At the ML-r²SCAN+rVV10 level, 1L MoSi2N4 in contact with CoSi2(111) shows a W_ad (unrelaxed) of 0.34 J m-2.

According to ML-r²SCAN, SrGaSn2 [Pmc2_1] has a free-carrier plasma frequency of 4.01 eV.

According to ML-r²SCAN, the (110) surface of VRh12CuZn2 [I4/mmm] has an adsorption energy of CO calculated with the r²SCAN functional of -2.28 eV.

At the ML-r²SCAN level, BaTa2N4 [I4_1/acd] shows a hole effective mass of 1.59 m0.

According to ML-HSE06 with spin–orbit coupling, In0.625Al0.25Ga0.125As/In0.4375Ga0.5625As0.875P0.125 on a (001) InAs substrate (remark: this method failed a lab check) has a CBO (In0.4375Ga0.5625As0.875P0.125 − In0.625Al0.25Ga0.125As) of -0.16 eV.

At the ML-r²SCAN+rVV10 level, 1L WSi2N4 in contact with Pt3Sn(111) shows a W_ad (unrelaxed) of 0.48 J m-2.

At the ML-r²SCAN with HSE06 band edges level, a PdBi2/In2AsP(110) stack (remark: this method failed a lab check) shows an electron barrier height of 0.03 eV.

At the ML-r²SCAN+rVV10 level, amorphous Si54B46 (density 2.179 g/cm³) (remark: a learned potential made the glass) shows a tensile modulus of 136 GPa.

According to ML-GGA-PBEsol, the (331) surface of LiRuRh2 [Fm-3m] has a work function Φ of 4.27 eV.

According to ML-r²SCAN+U, NaAtO2F2 [Cmcm] has a predicted VBM–CBM gap of 4.26 eV.

According to ML-HSE06 with spin–orbit coupling, InAlAs (25% In)/AlP on a (110) Si0.75Ge0.25 substrate (remark: this method failed a lab check) has a CBO (AlP − In0.25Al0.75As) of -0.04 eV.

According to ML-HSE, LiSr7W16O48 [P1] has an ε_∞ of 4.18.

At the ML-r²SCAN with HSE06 band edges level, an YCu2/InAlP2(001) stack (remark: this method failed a lab check) shows an electron barrier height of 0.78 eV.

At the ML-r²SCAN level, the (001) surface of KMoO3(OH) [P2_1/c] shows a specific surface energy of 0.22 J m-2.

According to ML-r²SCAN, NaMg4Sb2As [P-1] (remark: without LO-TO splitting) has a maximum zone-center phonon frequency (no LO-TO splitting) of 291 1/cm.

At the ML-r²SCAN level, the (110) surface of ZnAl2S4 [Imma] (from the bulk band edges) shows an ionization potential of 6.22 eV.